Surrogate-model predictions (not simulated directly)

At the ML-r2SCAN level, GaMg2Pt2 [I-4] shows a cohesive energy of 4.28 eV/atom. At the ML-r2SCAN+U shifted to the HSE06 gap level, Mg14CoCdS16 [Pmmm] shows a birefringence at long wavelengths of 0.0153. According to ML-r2SCAN+rVV10, the Ni (111)/wolframite-structured InTaO4 (010) interface (remark: this method failed a lab check) has a contact angle of 108 degrees. At the ML-r2SCAN level, Au2Ge6Sr5Y2 [Cmcm] shows an interband ε2 (1 eV) of 14.2. According to ML-r2SCAN, CeCuPd [Pnma] has a cohesive energy of 4.55 eV/atom. At the ML-r2SCAN level, BrMnPSr [P3] shows an elastic constant (C11) of 73 GPa. At the ML-r2SCAN level, GaPtZn [P4_2/mmc] shows an interband ε2 (2 eV) of 8.1. According to ML-r2SCAN+rVV10 and r2SCAN, At2OSr2 [Ibam] has an electron Frohlich coupling of 1.93. According to ML-r2SCAN, Ca3Sn2Sr [Pmc2_1] has a largest clamped film e31f of 0.189 C/m². At the ML-r2SCAN+rVV10 level, ClS4Ta [C2/c] shows an interband ε2 (1.5 eV) of 2.11. According to ML-r2SCAN, Sr2Ag6InGa [C2/m] has a resistivity times mean free path of 22.0 ×10⁻¹⁶ Ω m². At the ML-r2SCAN+rVV10 level, I2O7Sn [Cmc2_1] (for T = 300 K) shows a frequency below which heat is carried (50%) of 45.0 cm-1.